Machine-learning estimates, not calculations

| Compound | Symmetry | System | Theory | Result |
|---|---|---|---|---|
| 4H-SiC | - | C_Si-K_i pair | surrogate HSE06 | binding energy (positive if they attract) (C_Si(0) + K_i(+1) → C_Si–K_i(+1)) 0.42 eV |
| o-HfO2 | Pca21 | F on O's site next to interstitial Co | estimated HSE06 | neutral-state association energy 1.03 eV |
| theta-Al2O3 | - | interstitial C beside Ag on the Al site | ML-HSE06 | reaction energy gain for Ag_Al(-2) + C_i(+1) → Ag_Al–C_i(-1) 1.8 eV |